Machine-learning estimates, not calculations

At the surrogate HSE06 level, a Be_Sn substitution next to gallium in place of one oxygen atom in rutile SnO2 shows a binding energy (positive if they attract) (Be_Sn(0) + Ga_O(+3) → Be_Sn–Ga_O(+3)) of 5.28 eV.
According to estimated HSE06, the 1NN complex of Cl at an interstitial site with Sr at a site normally held by Zr in monoclinic ZrO2 (P21/c) has an energy gain upon Sr_Zr(-2) + Cl_i(+1) → Sr_Zr–Cl_i(-1) of 1.07 eV.
At the ML-predicted HSE06 level, a N atom occupying an O site next to a Ni interstitial in bixbyite Sc2O3 shows an energy lowering upon pairing, N_O(-1) + Ni_i(0) → N_O–Ni_i(-1) of 0.46 eV.
According to ML-estimated HSE06, the P_Ga-Zr_Ga pair in β-Ga2O3 has a binding energy (positive if they attract) (P_Ga(+2) + Zr_Ga(+1) → P_Ga–Zr_Ga(+3)) of -0.52 eV.
At the ML-HSE06 level, a single As atom replacing C immediately neighbouring one Ti atom in place of a host Si atom in 4H-SiC shows a pair binding energy for a Fermi level at mid-gap of 0.46 eV.
According to ML-predicted HSE06, a Cl atom occupying an O site paired with an extra, interstitial Be atom in θ-Al2O3 (C2/m) has a binding energy of the neutral pair of 0.58 eV.
According to ML-estimated HSE06, the Li_Hf-Si_Hf complex in m-HfO2 has an energy lowering upon pairing, Li_Hf(-1) + Si_Hf(0) → Li_Hf–Si_Hf(-1) of 1.26 eV.
At the ML-estimated HSE06 level, a complex of Al on the Si sublattice and the Pd-on-Si substitution at nearest-neighbour separation in c-Si shows a pair binding energy at total charge 0 of 0.91 eV.